Properties predicted by machine learning for real and hypothetical materials (not first-principles results).

ML-r2SCAN meta-GGA run on Sn4Cu4U3Yb3 (P6/mmm) finished: spin polarisation of current = -18 %
ML-r²SCAN+U+rVV10 run on CdBr2 (R-3m), evaluated at temperature T = 300 K finished: four phonon percent of heat carrying phonons scattering = 10.4
ML-r²SCAN+rVV10 with HSE06 band edges run on Pnma Ni2Ge(100) on Pmc21 AlGaN2(010) [wurtzite (10-10)], fit 3 (remark: this method failed a lab check) finished: hole barrier = 2.18 eV
ML-r2SCAN meta-GGA run on MoRe4Ti2Zr (R3m) finished: vibrational free energy (50 K) = 32.5 meV/atom
ML-r2SCAN meta-GGA run on ScCl3 (R-3) finished: r2SCAN gap without the coupling = 4.08 eV
ML-r2SCAN meta-GGA run on Li2CrO2(SiO4) (Pna21), at 300 K finished: isochoric heat capacity = 2.46 MJ/(m³ K)
ML-r²SCAN+rVV10 run on Sn3HfO8 (Immm) finished: volume = 12.2 Å³/atom
ML-r2SCAN meta-GGA run on LaZr2Pd2 (I4/mmm) finished: unscreened plasma energy of free electrons = 4.21 eV
ML-r2SCAN meta-GGA run on Al3Pt5 (Pbam) finished: vibrational free energy (100 K) = 26.0 meV/atom
ML-r2SCAN meta-GGA run on InV24Bi7O72 (C2) finished: volume = 15.3 Å³/atom
ML-r2SCAN meta-GGA run on CaBe2N2 (I4/mcm) finished: distance to the next conduction band = 1.59 eV
ML-r²SCAN+rVV10 run on Ni3Sn4(001) [C2/m] deposited on CdS(110) [F-43m], lattice match 2 finished: interface dipole = -0.47 eV